formula  method  remark  density [g/cm3]
amorphous Fe70B18Co12  ML-r2SCAN  a learned potential made the glass  7.52
Sb₁₂Te₃₅Se₅₃ glass  ML-r2SCAN+rVV10  a learned potential made the glass  5.18
non-crystalline Fe₄₉Co₂₀Zr₁₄B₁₇  ML-r2SCAN  a learned potential made the glass  7.43
Si₀.₆₉Zr₀.₁₅Al₀.₀₈Ti₀.₀₈O₁.₄₇₄N₀.₃₂₄ glass  ML-r2SCAN+rVV10  a learned potential made the glass  3.01
66.3SrO·14.3Bi₂O₃·19.4HfO₂ glass  ML-r2SCAN+rVV10  a learned potential made the glass  6.35
89.5HfO₂·10.5Y₂O₃ glass  ML-r2SCAN+rVV10  a learned potential made the glass  8.74
amorphous Y60Ti21Pb19 oxide  ML-r2SCAN+rVV10  a learned potential made the glass  5.72
Ru₂₁Sb₁₅Te₆₄ glass  ML-r2SCAN+rVV10  a learned potential made the glass  6.21
Si₀.₇₃Al₀.₂₇O₀.₉₉₂N₀.₅₈₂ glass  ML-r2SCAN+rVV10  a learned potential made the glass  2.78
amorphous Zn51Si32B17 oxide  ML-r2SCAN+rVV10  a learned potential made the glass  3.71
As₂₇Te₆₂Se₁₁ glass  ML-r2SCAN+rVV10  a learned potential made the glass  5.38
Ge₂₃Si₅B₂₂Se₅₀ glass  ML-r2SCAN+rVV10  a learned potential made the glass  4.04
a-Si–Al–Sr–O–N (27.5 at.% Si, 10.3 at.% Al, 3.3 at.% Sr, 29.5 at.% O and 29.5 at.% N)  ML-r2SCAN+rVV10  a learned potential made the glass  3.02
amorphous Al71N20Ta9 oxide  ML-r2SCAN+rVV10  a learned potential made the glass  4.06
amorphous Zr59Bi21Nb20 oxide  ML-r2SCAN+rVV10  a learned potential made the glass  6.04
amorphous Y30Ba28P23Ta19 oxynitride with 73% N  ML-r2SCAN+rVV10  a learned potential made the glass  5.71
amorphous La70Y16Ti14 oxide  ML-r2SCAN+rVV10  a learned potential made the glass  5.83
amorphous Zr43Ac38La19 oxide  ML-r2SCAN+rVV10  a learned potential made the glass  6.06
amorphous Si66Mn18La16 oxynitride with 32% N  ML-r2SCAN+rVV10  a learned potential made the glass  3.81
non-crystalline Ca₇₅Zr₂₀La₅  ML-r2SCAN  a learned potential made the glass  2.32
La₀.₆₄Y₀.₂₉Sr₀.₀₇O₀.₇₄₈N₀.₄₇₈ glass  ML-r2SCAN+rVV10  a learned potential made the glass  5.67
57.5Nb₂O₅·19.5La₂O₃·23HfO₂ glass  ML-r2SCAN+rVV10  a learned potential made the glass  5.46
78ZrO₂·22SrO glass  ML-r2SCAN+rVV10  a learned potential made the glass  5.18
amorphous Mo48Y45Ba7 oxynitride with 87% N  ML-r2SCAN+rVV10  a learned potential made the glass  5.69
60.7HfO₂·19Ga₂O₃·20.2ZrO₂ glass  ML-r2SCAN+rVV10  a learned potential made the glass  7.57
amorphous Al75Co15Sr10 oxide  ML-r2SCAN+rVV10  a learned potential made the glass  3.57
In₁₅Sb₁₃B₅Te₆₇ glass  ML-r2SCAN+rVV10  a learned potential made the glass  5.69
Sn₆Ge₁₉Te₄Se₇₁ glass  ML-r2SCAN+rVV10  a learned potential made the glass  4.38
non-crystalline W₅₃Cu₃₆Al₁₁  ML-r2SCAN  a learned potential made the glass  14.24
Ge₁₁Sb₅₀Te₃₉ glass  ML-r2SCAN+rVV10  a learned potential made the glass  5.92
Zn₃₀Ge₉As₁₉Se₄₂ glass  ML-r2SCAN+rVV10  a learned potential made the glass  4.78
amorphous Si32In30Ga26Sn12 oxide  ML-r2SCAN+rVV10  a learned potential made the glass  4.91